Learned estimates of DFT results for known or invented materials

K2ZnBr4 (P-1) by ML-r2SCAN meta-GGA -> high-frequency dielectric constant ε_∞ (r2SCAN) 2.77